{"formula": "HfCo2B2", "sg": "I4/mmm, no. 139", "xc": "ML-DFT (r2SCAN)", "reflectance at 450 nm [%]": 48.0}